| Formula | Method | ρ [g/cm^3] |
|---|---|---|
| amorphous Ge31Si10Se59 | an ML model of a learned potential | 4.13 |
| amorphous Al₀.₅₁La₀.₂₄Si₀.₂Ti₀.₀₅O₁.₆₂₅ | an ML model of a learned potential | 3.77 |
| Si–Sc–Ti–O glass (28.6 at.% Si, 4.1 at.% Sc, 1.4 at.% Ti and 66 at.% O) | an ML model of a learned potential | 2.29 |
| amorphous Si57La31Ta12 oxynitride with 8% N | an ML model of a learned potential | 4.42 |
| amorphous Ga₁₄Ge₅S₂₄Se₅₇ | an ML model of a learned potential | 3.76 |
| amorphous Y₀.₅₄Al₀.₃₈Si₀.₀₈O₁.₅₄ | an ML model of a learned potential | 4.21 |
| amorphous Si₀.₄₆Sr₀.₄₃Y₀.₁₁O₁.₅₁₅ | an ML model of a learned potential | 3.71 |
| amorphous Al49Sc27Sr12Si12 oxide | an ML model of a learned potential | 3.29 |
| amorphous As₂₇Se₄₁Te₃₂ | an ML model of a learned potential | 4.81 |
| amorphous Ge₃S₂₁Se₅₀Si₂₆ | an ML model of a learned potential | 2.76 |
| amorphous Si80Sr20 oxynitride with 12% N | an ML model of a learned potential | 2.83 |
| amorphous As₃₆Si₆Te₅₈ | an ML model of a learned potential | 5.20 |
| amorphous Sb71Al29 oxynitride with 7% N | an ML model of a learned potential | 4.50 |
| amorphous Si₀.₆₆Sr₀.₂₆Y₀.₀₈O₁.₇ | an ML model of a learned potential | 3.12 |
| amorphous Si50Ta25Al12La13 oxynitride with 31% N | an ML model of a learned potential | 4.76 |
| amorphous Si₀.₅₉Sc₀.₃₁Al₀.₁OxNy (N/(N+O) = 0.4) | an ML model of a learned potential | 3.06 |